Approximate values: calculated results with some random noise added.

In the case of an aluminum dopant on a boron site (AlB) in h-boron nitride (remark: some electrons of Al_B(-2) may be the host's own), the metastable E(-1/-2) - E$_{VBM}$ from approximate hybrid DFT (HSE06) is 4.76 eV.
In the case of migration of the beryllium interstitial in InP (indium monophosphide) (q = +2), the E$_{m}$ (3D) from approximate DFT (r2SCAN) is about 1.3 eV.
Evaluating the segregation energy E$_{seg}$ from the Si$_{0.75}$Ge$_{0.25}$ interior for substitutional C on Ge or Si sites at the Si$_{0.75}$Ge$_{0.25}$/Si(110) interface (1.19×10¹⁴ atoms/cm²) (remark: the alloy is an ordered stand-in) with approximate DFT (r2SCAN) gives -0.05 eV.
Result for the vacancy–phosphorus complex (VSi–PSi) in alpha-quartz silicon(IV) oxide (No. 154) (remark: P_Si–v_Si(-1) has rearranged away from the named sites; the host may rearrange around P_Si–v_Si(-1); P_Si–v_Si(-3) may not be converged), approximate PBE0 level, E(-1/-3) - E$_{VBM}$: 5.11 eV.
For substitutional C on Ge or Si sites at the Si$_{0.5}$Ge$_{0.5}$/Si(110) interface (1.19×10¹⁴ atoms/cm²) (remark: the alloy is an ordered stand-in), the approximate DFT (r2SCAN) band line-up shift (Si$_{0.5}$Ge$_{0.5}$ minus Si) is 0.0 eV.
System: the phosphorus impurity occupying silicon site 3 in plane 3, surrounded by 4 Si, at an amorphous Co$_{0.50}$Si$_{0.50}$ contact on silicon (sample 2); functional: approximate r2SCAN (Ansatz, on VASP's structure); impurity segregation energy from the bulk: about -0.6 eV.
Next is migration of the lanthanum interstitial in rutile tin(IV) oxide (q = +3) (remark: The lowest form's or the saddle's largest moves, in the smaller cell and then in HSE06, add up to over 0.8 Å, so HSE06's value is less sure), where approximate hybrid DFT (HSE06) puts the E$_{m}$ (3D) at 2.1 eV.
We report the approximate hybrid DFT (HSE06) binding energy E$_{b}$ (neutral defects, energy released on pairing) for the gallium–aluminum complex (GaZn–AlZn) in ZnO (zinc monoxide) as about 0.04 eV.
When the carbon–beryllium complex (C$_{\mathrm{i}}$–Be$_{\mathrm{C}}$) in C (carbon) (No. 227) (remark: Be_C–C_i(0) has rearranged away from the named sites) is treated with approximate hybrid DFT (HSE06), the metastable E$_{CBM}$ - E(0/-1) is about 0.93 eV.
Approximate r2SCAN+rVV10 W$_{sep}$ for P6/mmm FeSn(0001) on P-421m BaTe3(100) (remark: this method failed a lab check: work of separation): 1.46 J/m2.
The approximate hybrid DFT (HSE06) functional places the metastable E(0/-1) - E$_{VBM}$ for the vacancy–fluorine complex (VO–FO) in alpha-quartz germanium(IV) oxide (No. 152) at about 3.83 eV.
For Fddd TiSi2(111) on P63mc AlN(10-10) (remark: this method failed a lab check: work of separation), the approximate r2SCAN+rVV10 W$_{sep}$ is 1.73 J/m2.
